Please note that all values here are machine-learned estimates of the indicated method's results, not actual calculations or measurements. Some random noise has been added.

We report the estimated r2SCAN work of adhesion (energy per area to part the interface into relaxed surfaces, leaving the impurity where the energy is lower) for the La(111)/CrB-type TaB(111) junction incorporating Cl impurities at 8.8e14 cm⁻² (remark: not checked against measurements) as 0.8 J/m².
Our estimated r2SCAN+rVV10 estimate of the film-substrate work of separation (including relaxation, with the impurity remaining on the surface where it is more stable) for the Ag(111)/Ni2Si(210) (Co2Si structure) interface after the addition of 13.7 H atoms per square nanometre (remark: this method has passed no lab check, and failed one on pairs that react) is 1.3 J/m².
The estimated r2SCAN number for the relaxed work of separation of Pt(001) on Li-ended γ-LiAlO2-type LiAlO2(101) with an amount of Cl equivalent to 1 ML where the two meet (remark: not checked against measurements) is 0.6 J/m².
The estimated r2SCAN relaxed work of separation (cost per unit area of detaching the film, with the impurity on the more favourable face) for a layer of Fe(110) on a substrate of MnP-type NiGe(011) with B at an areal density of 12.2 nm^-2 sandwiched between them (remark: not checked against measurements) is about 2.35 J/m².
